Learned estimates of DFT results for known or invented materials (not calculations)

ML-r2SCAN run on Br dissolved in Al at 700 K finished: free energy of segregation to grain boundaries = -1.61 eV
ML-LDA run on BaLaFeHfO6 (P21/m) finished: electronic permittivity = 5.25
ML-r2SCAN+rVV10 run on amorphous 73.9Al2O3–26.1PbO (mol%) (remark: a learned potential made the glass) finished: formation energy = -2.99 eV/atom
ML-r2SCAN run on hexagonal Sc4AlN3(11-22) surface (P63/mmc, #194) finished: work function = 3.05 eV
ML-r2SCAN+rVV10 run on amorphous Ge14Ga17Te40As29 (remark: a learned potential made the glass) finished: density = 5.24 g/cm³
ML-r2SCAN run on trigonal Sr2(SO4)2·H2O (P31, #144), neutral S monovacancy, S-rich finished: formation energy = 8.23 eV
ML-r2SCAN+rVV10 run on trigonal Cs4Au6S5 (P31m, #157) finished: hole mass = 5.5 m_e
ML-r2SCAN run on tetragonal Y2Ni2Sn (P4/mbm, #127) finished: shear modulus = 37.7 GPa
ML-r2SCAN run on tetragonal Mn4RhIr (P4/mmm, #123) finished: plasma frequency = 3.26 eV
ML-r2SCAN+rVV10 run on cubic La (111)/stannite Cu2CdSnTe4 (101) stack (remark: this method failed a lab check) finished: work of separation = 2.35 J/m²
ML-r2SCAN+rVV10 with HSE06 band edges run on monoclinic Bi2Se3O10 (100)/tetragonal Pb2ZrTiO6 (110) [perovskite (100)] heterojunction finished: valence offset (film less substrate) = -1.77 eV
ML-DD-RSH-CAM run on Mg2AlAsN4 (Pmn21), N vacancy (remark: further charges may be stable) finished: transition level above valence band (0/-1) = 3.85 eV
ML-r2SCAN run on orthorhombic ZnSi6BAu2 (Immm, #71) finished: formation energy = 0.07 eV per atom
ML-LDA run on tetragonal Ti2NbBi(1 1 2) surface (P42/mmc, #131) finished: work function = 3.95 eV
ML-r2SCAN+U run on tetragonal CsFe(HPO3)2 (P-4, #81) finished: bulk modulus = 28.2 GPa
ML-PBEsol run on Ni4Al3Ge (Im-3m) finished: formation energy = -0.56 eV per atom